Estimates, from a fitted model

# ML-estimated Debye temperature [K]; ML-estimated thermal conductivity λ [W/(m K)]; ML-estimated bulk modulus B [GPa]; ML-estimated mean atomic volume [Å³/atom]
PtK₂H₄ = 205 2.06 16 18.14
AsIr5Pb (P4/mmm) = 220 8.3 220 16.04
HoIn₃.₆₂Ga₈.₃₈ = 221 21.5 62 20.7
CoCs₂H₄ = 157 1.17 13 21.2
Tl₁₂Fe₄La (Im3̄) = 156 6.2 57 23.2
AuBi2 = 140 19.0 72 26.7
SnCuZr = 333 15.7 100 18.60
PdZrEr = 205 10.1 100 22.0
Ba₄As₆Rh₇ = 250 13.3 74 21.5
Y₁.₈₅La₀.₁₅O₃ = 478 6.3 150 15.17
SnTlSm = 191 11.9 54 27.0
La2Hg = 141 7.6 41 31.9
PdMg₂Si₃ = 445 16.2 90 17.25
Ga2NiF8 = 438 3.99 57 11.74
Rh2Si = 373 13.2 230 13.10
ScV2P2 = 547 12.8 140 14.50
Hf0.2Ho0.8Pd2Sn = 234 9.3 120 18.65
Ba₂CuTe₀.₂₆W₀.₇₄O₆ (I4/m) = 343 2.14 120 13.49
Ca₀.₄Sr₀.₆Pd₃P = 226 14.9 110 17.31
V₅Sb₄ (I4/m) = 276 3.93 71 18.53
Ni₀.₇O₀.₃ = 392 24.2 180 9.98
W5P1.59B1.41 = 386 17.0 330 12.89
RuSr₂Se₄ = 199 0.88 54 25.7
LaV2Co20 = 404 16.9 160 12.34
Fe₅Zn₂B₅O₉F₁₁ = 456 2.43 100 10.90
Ti₃Nb₇ = 255 15.6 150 17.92
CoZrGe = 407 7.1 160 15.46
Ga₈CoSm₂ = 324 28.6 80 18.46
NaGePSe₄ = 176 1.03 20 26.3
LaCu0.194Ag0.776Sb2 = 249 17.2 70 26.2
Zn₄Sb₁₈Te₂₁ = 184 0.78 38 30.9
SnCrTe₃ = 181 1.20 33 28.8